These calculated values have been blurred a little, so none is exact.

For an interfacial C_Ge or C_Si defect in the Si0.5Ge0.5/Si(110) heterostructure (1.19×10¹⁴/cm²) (remark: the alloy is an ordered stand-in), the approximate HSE partition energy (inside Si0.5Ge0.5 less inside Si) is -0.02 eV.
For the Si/Si0.75Ge0.25(001) heterojunction with Cu incorporated interstitially at the interface (1.66×10¹⁴/cm²) (remark: the alloy is an ordered stand-in), the approximate HSE partition energy (inside Si less inside Si0.75Ge0.25) is about -0.2 eV.
The entry for interstitial sodium at the interface of germanium grown on (111)-oriented silicon (1.95×10¹⁴/cm²) records the approximate HSE partition energy (inside Ge less inside Si) as about -0.08 eV.
Evaluating the partition energy (inside Ge less inside Si) for the Ge/Si(110) heterostructure with an interfacial Ge or Si atom replaced by Pb (1.59×10¹⁴/cm²) with approximate HSE gives -0.12 eV.
Modelling an interfacial Mg_Ge or Mg_Si defect in the Si0.5Ge0.5/Si(001) heterostructure (1.69×10¹⁴/cm²) (remark: the alloy is an ordered stand-in) with approximate HSE, one finds that the partition energy (inside Si0.5Ge0.5 less inside Si) is about -0.63 eV.
Property: partition energy (inside Al0.5Ga0.5As less inside GaAs); system: the Al0.5Ga0.5As/GaAs(001) heterostructure with an interfacial As atom replaced by Se (1.56×10¹⁴/cm²); approximate r²SCAN value: about 0.08 eV.
The predicted partition energy (inside Si0.75Ge0.25 less inside Si) for Tl in place of Ge or Si at the interface of Si0.75Ge0.25 on Si(001) (1.69×10¹⁴ per cm²) (remark: the alloy is an ordered stand-in), using approximate r²SCAN, is about -0.2 eV.
The partition energy (inside In0.5Al0.5P less inside In0.5Ga0.5P) for the In0.5Al0.5P/In0.5Ga0.5P(001) heterostructure with an interfacial P atom replaced by Bi (1.55×10¹⁴/cm²), according to approximate r²SCAN, is 0.31 eV.
We report the approximate HSE partition energy (inside AlN less inside GaN) for the AlN/GaN(0001) heterostructure with an interfacial N atom replaced by As (2.85×10¹⁴/cm²) as about 1.41 eV.
The entry for Cd in place of Al or Ga at the interface of AlN on GaN(0001) (2.85×10¹⁴ per cm²) records the approximate HSE partition energy (inside AlN less inside GaN) as 0.08 eV.
Estimated partition energy (inside Al0.25Ga0.75As less inside GaAs) for Mg_Al or Mg_Ga at the Al0.25Ga0.75As/GaAs(001) interface (1.56×10¹⁴/cm²) (approximate HSE): about 0.01 eV.
